Estimated by a model fitted to DFT

* film of CsCl-type ThTe (111) on bcc Li (111): surrogate r2SCAN+rVV10 work of separation 1.1 J/m²